Estimates for ideal, clean interfaces

compound	theory	remark	ideal work of separation [J/m²]
body-centered tetragonal In (110)/scheelite CaWO4 (001)	ML-estimated r²SCAN+rVV10	this method failed a lab check: work of separation	0.4
β-Mo2N (001)/bcc V (100)	ML-estimated r²SCAN+rVV10	-	6.1
hexagonal Ru (0001)/tetragonal Mo2B (101)	ML-estimated r²SCAN+rVV10	-	5.3
orthorhombic BaPd (111)/orthorhombic ScGe2 (010)	ML-estimated r²SCAN+rVV10	-	2
MAX-phase Ti2AlN (0001)/rhombohedral RbTmO2 (10-14)	ML-estimated r²SCAN+rVV10	this method failed a lab check: work of separation	1.8
W (110) coating on ZrSi (111) (FeB structure)	ML-estimated r²SCAN+rVV10	this method has passed no lab check, and failed one on pairs that react	4.3
cubic FeCo (110)/zircon-type NbBO4 (100)	ML-estimated r²SCAN+rVV10	this method failed a lab check: work of separation	1.6
orthorhombic Cu2SnTe3 (101)/cubic CaF2 (111)	ML-estimated r²SCAN+rVV10	this method failed a lab check: work of separation	0.2
La (001) coating on RhSi (110) (FeSi structure)	ML-estimated r²SCAN+rVV10	this method has passed no lab check, and failed one on pairs that react	2.9
Ibam Ba2ZnSb2(010) on Pnnm FeAs2(010)	ML-estimated r²SCAN+rVV10	-	0.6
anti-ThCr2Si2-type La2BiO2 (103)/hexagonal PbI2 (0001) [4H polytype]	ML-estimated r²SCAN+rVV10	this method failed a lab check: work of separation	0.5
L12 VRh3 (110)/B2 TbMg (110)	ML-estimated r²SCAN+rVV10	-	4.2
Cu3Au-type PaIr3 (110)/cubic TiN (100)	ML-estimated r²SCAN+rVV10	-	3.2
orthorhombic Sb2Se3 (100)/orthorhombic LaScO3 (001)	ML-estimated r²SCAN+rVV10	-	0.6
cubic Cu3Au (100)/tetragonal Hf2Ge (101)	ML-estimated r²SCAN+rVV10	-	3.5
cubic Laves phase ZrW2 (100)/cubic SrO (100)	ML-estimated r²SCAN+rVV10	this method failed a lab check: work of separation	1.7
orthorhombic VB (010)/cubic ZnS (110)	ML-estimated r²SCAN+rVV10	this method failed a lab check: work of separation	2.1
I4/mcm KN3(112) on Pnma Sn2S3(001)	ML-estimated r²SCAN+rVV10	-	0.3
orthorhombic Pd7Se4 (110)/orthorhombic Ir2Si (001)	ML-estimated r²SCAN+rVV10	-	2.8
hexagonal TiB2 (10-12)/monoclinic BaBiO3 (10-1)	ML-estimated r²SCAN+rVV10	this method failed a lab check: work of separation	4.3
Nb (110) coating on VB (111) (CrB structure)	ML-estimated r²SCAN+rVV10	this method has passed no lab check, and failed one on pairs that react	4.7
orthorhombic Ru4Si3 (001)/tetragonal TiAl3 (112)	ML-estimated r²SCAN+rVV10	-	3.8
Pm-3m NiAl(110) on Pm-3m LaSn3(100)	ML-estimated r²SCAN+rVV10	-	1.9
anti-ThCr2Si2-type Gd2BiO2 (001)/TiO2 (112) [I4_1/amd]	ML-estimated r²SCAN+rVV10	this method failed a lab check: work of separation	2.6